Rh$_{2}$Sn/SiGe(001) Schottky junction / ML-r2SCAN with HSE06 band edges (remark: this method failed a lab check) / n-type Schottky barrier: 0.8 eV
ScGa/CdTe(001) Schottky junction / ML-r2SCAN with HSE06 band edges (remark: this method failed a lab check) / n-type Schottky barrier: 0.3 eV